Machine-learning estimates for real and hypothetical materials

With ML-DFT (r2SCAN), we obtain for orthorhombic Sm₃Pb₂Ge₇ (space group Cmmm, No. 65) a formation energy per atom of -0.4 eV atom⁻¹.
With ML-r2SCAN with HSE06 band edges, we obtain for Ni3Sn4 on 6H-SiC(0001) (remark: this method failed a lab check) an n-type SBH of 1.2 eV.
Calculations on a (001)-oriented tetragonal LaTiSi surface (space group P4/nmm, No. 129) with ML-RPBE yield an adsorption energy of CO calculated with the RPBE functional of -1.2 eV.
Calculations on LaTl deposited on amorphous ZrO₂ with ML-DFT (r2SCAN) (remark: a learned potential made the glass) yield an unrelaxed work of separation of 3.0 J m⁻².
With ML-DFT (r2SCAN), we obtain for cubic Ba₂PdH₆ (space group Fm3̄m, No. 225) an estimated bandgap energy of 1.5 eV.
Calculations on a (001)-oriented orthorhombic Pr₂GaSe surface (space group Cmcm, No. 63) with ML-DFT (r2SCAN) yield a γ_surf of 0.8 J m⁻².
Calculations on Si vacancy in Si6NbVTe8 (space group P-42m) with ML-r2SCAN+rVV10 with HSE06 band edges (remark: further charges may be stable) yield a (0/−) defect level above the top of the valence band of 0.3 eV.
With ML-r2SCAN+rVV10, we obtain for Si₀.₄₅B₀.₂₆Na₀.₁₆Zr₀.₁₃O₁.₆₃ glass (remark: a learned potential made the glass) an elastic modulus of 53 GPa.
With ML-DFT (r2SCAN), we obtain for Mn dissolved in Ta at 800 K a ΔG_seg at grain boundaries of -0.7 eV.
With ML-DFT (r2SCAN), we obtain for hexagonal Mn₃ZnSi₂ (space group P6₃/mmc, No. 194) a plasma frequency of 3.4 eV.
With ML-DFT (r2SCAN), we obtain for tetragonal TlSn₁₇Te₃Se₁₂ (space group I4/m, No. 87) an incompressibility of 40 GPa.
With ML-r2SCAN+rVV10, we obtain for amorphous W59Mg21Sn13Zn7 oxide (remark: a learned potential made the glass) a dens. of 5.7 g/cm3.
With ML-DFT (r2SCAN), we obtain for monoclinic MnTi₂O₃ (space group Cm, No. 8) an incompressibility of 177 GPa.
Calculations on Sc₀.₆₇Ta₀.₃₃O₁.₈₃ glass with ML-hybrid DFT (HSE06) (remark: a learned potential made the glass) yield an estimated electronic gap counting tail states of 4.9 eV.
Calculations on monolayer SnSe2 on NiAl(110) with ML-r2SCAN+rVV10 with HSE06 band edges (remark: this method failed a lab check) yield an n-type SBH of 0.4 eV.
Calculations on orthorhombic Pa₂Cr₇Se₉ (space group Cmmm, No. 65) with ML-r2SCAN+D4 yield an incompressibility of 70 GPa.